Machine-learning estimates, not calculations

formula & symmetry & case & theory & remark & result \\
\hline
3C-SiC & - & N(Si) diffusing via V(Si) with charge +1 & surrogate HSE06 & - & migration barrier 7.39 eV \\
monoclinic HfO2 & P21/c & first-neighbour pair formed by one Sc atom in place of a host Hf atom and I occupying one O site & surrogate HSE06 & shallow levels aren't counted & thermodynamic +2/0 level above the valence band 1.46 eV \\